Machine-learning estimates, not calculations

{"compound": "cubic LaZn(100) on hexagonal Ru2B3(10-11)", "method": "ML-estimated r²SCAN+rVV10", "interfacial work of separation [J/m^2]": 3.3}
{"compound": "hexagonal Ti2AlC(0001) on cubic SmRh(100)", "method": "ML-estimated r²SCAN+rVV10", "interfacial work of separation [J/m^2]": 4.6}
{"compound": "P6/mmm SrPd5(10-10) on P63/mmc LaSeF(10-12)", "method": "ML-estimated r²SCAN+rVV10", "remark": "this method failed a lab check: work of separation", "interfacial work of separation [J/m^2]": 1.8}
{"compound": "tetragonal ZrSiO4(100) on cubic BP(110)", "method": "ML-estimated r²SCAN+rVV10", "interfacial work of separation [J/m^2]": 0.6}
{"compound": "P21/c Ca3WO6(10-1) on R-3m NaHF2(01-12)", "method": "ML-estimated r²SCAN+rVV10", "interfacial work of separation [J/m^2]": 1}
{"compound": "cubic Al(100) on hexagonal CdBr2(0001) [4H polytype]", "method": "ML-estimated r²SCAN+rVV10", "remark": "this method failed a lab check: work of separation", "interfacial work of separation [J/m^2]": 0.2}
{"compound": "cubic HfN(100) on cubic RaF2(111)", "method": "ML-estimated r²SCAN+rVV10", "remark": "this method failed a lab check: work of separation", "interfacial work of separation [J/m^2]": 0.8}
{"compound": "W(110) [Im-3m] on tetragonal MoO2(100)", "method": "ML-estimated r²SCAN+rVV10", "interfacial work of separation [J/m^2]": 3.3}
{"compound": "monoclinic Ta2Se3(10-1) on tetragonal K2PtCl4(001)", "method": "ML-estimated r²SCAN+rVV10", "remark": "this method failed a lab check: work of separation", "interfacial work of separation [J/m^2]": 0.2}
{"compound": "cubic Ni(111) on cubic CdSe(111)A", "method": "ML-estimated r²SCAN+rVV10", "remark": "this method failed a lab check: work of separation", "interfacial work of separation [J/m^2]": 1.7}
{"compound": "rhombohedral Y2C(10-14) on cubic Pt(111)", "method": "ML-estimated r²SCAN+rVV10", "interfacial work of separation [J/m^2]": 4}
{"compound": "hexagonal Si3N4(10-10) on orthorhombic Sr3As4(010)", "method": "ML-estimated r²SCAN+rVV10", "interfacial work of separation [J/m^2]": 1.7}
{"compound": "P4/mmm TiAl(110) on F-43m AlP(100)", "method": "ML-estimated r²SCAN+rVV10", "remark": "this method failed a lab check: work of separation", "interfacial work of separation [J/m^2]": 2.4}
{"compound": "Pnma Pd3B(110) on Fm-3m NaH(100)", "method": "ML-estimated r²SCAN+rVV10", "remark": "this method failed a lab check: work of separation", "interfacial work of separation [J/m^2]": 1.4}
{"compound": "cubic Li(110) on hexagonal Dy(0001)", "method": "ML-estimated r²SCAN+rVV10", "interfacial work of separation [J/m^2]": 1.4}
{"compound": "cubic VFeSb(110) on tetragonal PbTiO3(100)", "method": "ML-estimated r²SCAN+rVV10", "interfacial work of separation [J/m^2]": 1.6}
{"compound": "I4/mmm TiH2(101) on I41md TaAs(103)", "method": "ML-estimated r²SCAN+rVV10", "interfacial work of separation [J/m^2]": 1.7}
{"compound": "cubic FeRh(111) on tetragonal La2BiO2(101)", "method": "ML-estimated r²SCAN+rVV10", "interfacial work of separation [J/m^2]": 2.2}
{"compound": "hexagonal Be(0001) on cubic ZnGa2O4(110)", "method": "ML-estimated r²SCAN+rVV10", "remark": "this method failed a lab check: work of separation", "interfacial work of separation [J/m^2]": 1.8}
{"compound": "hexagonal Zr(10-10) on cubic ZrB12(110)", "method": "ML-estimated r²SCAN+rVV10", "interfacial work of separation [J/m^2]": 5.2}
{"compound": "cubic Mo3Ge(100) on tetragonal HgCdTe2(100) [zincblende (110)]", "method": "ML-estimated r²SCAN+rVV10", "remark": "this method failed a lab check: work of separation", "interfacial work of separation [J/m^2]": 2}
{"compound": "InSe(0001) [P6_3/mmc] on cubic Li3Sb(111)", "method": "ML-estimated r²SCAN+rVV10", "interfacial work of separation [J/m^2]": 0.4}
{"compound": "orthorhombic CuTe(001) on cubic PbF2(110)", "method": "ML-estimated r²SCAN+rVV10", "remark": "this method failed a lab check: work of separation", "interfacial work of separation [J/m^2]": 0.2}
{"compound": "cubic Mo3Ga(110) on cubic ScPd3(111)", "method": "ML-estimated r²SCAN+rVV10", "interfacial work of separation [J/m^2]": 3.7}
{"compound": "B-terminated MgB2(10−14) covered by NiAl(110)", "method": "ML-estimated r²SCAN+rVV10", "remark": "this method has passed no lab check, and failed one on pairs that react", "interfacial work of separation [J/m^2]": 2.2}
{"compound": "Pm-3m FeRh(110) on P4/mmm K2PdCl4(201)", "method": "ML-estimated r²SCAN+rVV10", "remark": "this method failed a lab check: work of separation", "interfacial work of separation [J/m^2]": 1.1}
{"compound": "cubic Co2MnSi(110) on tetragonal SnO(001)", "method": "ML-estimated r²SCAN+rVV10", "remark": "this method failed a lab check: work of separation", "interfacial work of separation [J/m^2]": 1.4}
{"compound": "cubic Ti3AlC(100) on cubic Ac(111)", "method": "ML-estimated r²SCAN+rVV10", "interfacial work of separation [J/m^2]": 2.1}
{"compound": "trigonal Ta2C(0001) on trigonal Tm2O2S(0001)", "method": "ML-estimated r²SCAN+rVV10", "remark": "this method failed a lab check: work of separation", "interfacial work of separation [J/m^2]": 2.7}
{"compound": "hexagonal LaGa2(0001) on tetragonal Pd4S(110)", "method": "ML-estimated r²SCAN+rVV10", "interfacial work of separation [J/m^2]": 3.6}
{"compound": "Fm-3m PbS(110) on Pnma LaYO3(001)", "method": "ML-estimated r²SCAN+rVV10", "interfacial work of separation [J/m^2]": 1.1}
{"compound": "orthorhombic CaTi2O4(021) on cubic CoGa(110)", "method": "ML-estimated r²SCAN+rVV10", "interfacial work of separation [J/m^2]": 2.8}